Machine-learning estimates, not calculations

| Crystal | Theory | Remark | Work of separation [J/m²] |
|---|---|---|---|
| rock-salt LiI(100)/cubic AlP(110) stack | ML-predicted r2SCAN+rVV10 | - | 0.37 |
| P63/mmc PdTe(0001) on R-3c Al2O3(0001) | ML-predicted r2SCAN+rVV10 | this method failed a lab check: work of separation | 0.98 |
| Pm-3m ZrRh3(100) on I4/mcm Ta2B(001) | ML-predicted r2SCAN+rVV10 | - | 6.19 |
| Fm-3m TaC(100) on I41/amd TbPO4(110) | ML-predicted r2SCAN+rVV10 | this method failed a lab check: work of separation | 0.89 |
| Fm-3m Al(111) on P-6m2 NbN(10-10) | ML-predicted r2SCAN+rVV10 | - | 2.14 |
| cubic ZrN(100)/cubic ScAl3(100) stack | ML-predicted r2SCAN+rVV10 | - | 1.77 |
| orthorhombic W2C(010)/B2 ErMg(111) stack | ML-predicted r2SCAN+rVV10 | - | 4.11 |
| I4/mcm Ir3Si(101) on I4/mcm Mo2B(211) | ML-predicted r2SCAN+rVV10 | - | 5.22 |
| Fm-3m Ni(111) on Fd-3m LaPt2(111) | ML-predicted r2SCAN+rVV10 | - | 3.25 |
| interface between Ir(001) and layered boron nitride-structured BN(0001) | ML-predicted r2SCAN+rVV10 | this method failed its lab check | 0.57 |
| rhombohedral RbTbSe2(0001)/rhombohedral KLaS2(0001) stack | ML-predicted r2SCAN+rVV10 | - | 1.19 |
| anti-PbCl2-type Cs2S(100)/monoclinic HfS3(001) stack | ML-predicted r2SCAN+rVV10 | - | 0.37 |
| delafossite PtCoO2(0001)/tetragonal FePd(001) stack | ML-predicted r2SCAN+rVV10 | - | 6.07 |
| tetragonal CuAu(110)/rhombohedral CaCN2(01-12) stack | ML-predicted r2SCAN+rVV10 | this method failed a lab check: work of separation | 0.77 |
| Mo(110) on LiGaO2(010) (β-NaFeO2 structure) | ML-predicted r2SCAN+rVV10 | this method failed a lab check: a work of adhesion's change between two substrates | 2.14 |
| Fd-3m NdPt2(110) on Pm-3m PaIr3(110) | ML-predicted r2SCAN+rVV10 | - | 4.42 |
| orthorhombic PtSi(101)/α-GaGeTe(0001) stack | ML-predicted r2SCAN+rVV10 | this method failed a lab check: work of separation | 0.62 |
| orthorhombic TiSi(001)/rhombohedral SrSn2As2(0001) stack | ML-predicted r2SCAN+rVV10 | - | 1.05 |
| layered LiNbO2(0001)/trigonal SnS2(0001) stack | ML-predicted r2SCAN+rVV10 | - | 0.91 |
| interface between RuAl(110) and O-terminated PdCoO2(0001) | ML-predicted r2SCAN+rVV10 | this method has passed no lab check, and failed one on pairs that react | 3.73 |
| Fd-3m LiZn(111) on P63/m Sr3GaN3(0001) | ML-predicted r2SCAN+rVV10 | this method failed a lab check: work of separation | 1.5 |
| Pm-3n V3Sb(110) on R3m CsGeI3(11-20) | ML-predicted r2SCAN+rVV10 | this method failed a lab check: work of separation | 2.25 |
| Ti(0001) on MgWO4(010) (wolframite structure) | ML-predicted r2SCAN+rVV10 | this method failed a lab check: a work of adhesion's change between two substrates | 3.25 |
| monoclinic Te2O5(001)/cubic SrTiO3(100) stack | ML-predicted r2SCAN+rVV10 | - | 0.64 |